# Values estimated by a neural network (not first-principles results)

Compound & Theory & Barrier height Φ_Bn [eV] \\
\hline
Pb(001)/SrMoO₄(001) (scheelite type) stack & ML-r2SCAN+rVV10 with HSE06 band edges & 0.86 \\
Ir(001)/MgF₂(110) (rutile type) stack & ML-r2SCAN+rVV10 with HSE06 band edges & 3.62 \\
Mo(110) on ZnTiO3(10−14) (ilmenite structure) & ML-r2SCAN+rVV10 with HSE06 band edges & 1.12 \\
Ga(010)/Sr-terminated SrHfO₃(101) (orthorhombic perovskite type) stack & ML-r2SCAN+rVV10 with HSE06 band edges & 2.05 \\
Cu(001)/SrMoO₄(001) (scheelite type) stack & ML-r2SCAN+rVV10 with HSE06 band edges & 0.80 \\
Al(111)/GeO₂(110) (rutile structure) stack & ML-r2SCAN+rVV10 with HSE06 band edges & 0.43 \\
Au(111)/AlF₃(112̄0) (rhombohedral trifluoride type) stack & ML-r2SCAN+rVV10 with HSE06 band edges & 2.08 \\
TiN(001) on MgWO4(−111) (wolframite structure) & ML-r2SCAN+rVV10 with HSE06 band edges & 0.43 \\